Machine-learning estimates for known or invented materials (not simulated directly):

Compound	Space group	Method	Remark	Result
LiZrAlO6	P2_1/c	ML-r²SCAN	-	bulk modulus 125 GPa
amorphous Al65Sr21Hf14 oxide	-	ML-r²SCAN	a learned potential made the glass	static dielectric constant 11